# Output of a DFT surrogate for materials that may not exist

ML-HSE06 hybrid DFT gives amorphous gallium-arsenic-selenium (11 at.% Ga, 21 at.% As and 68 at.% Se) (remark: a learned potential made the glass) an estimated bandgap without tail states of 2.00 eV.